Surrogate-model predictions

HfSiS(001) (P4/nmm) deposited on CuBS2(101) (I-42d)
functional: ML-r2SCAN+rVV10
remark: this method failed a lab check: work of separation
W_sep: 0.56 J m-2

HfTe3(001) (P21/m) deposited on CuInSe2(110) (I-42d)
functional: ML-r2SCAN+rVV10
remark: this method failed a lab check: work of separation
W_sep: 0.4 J m-2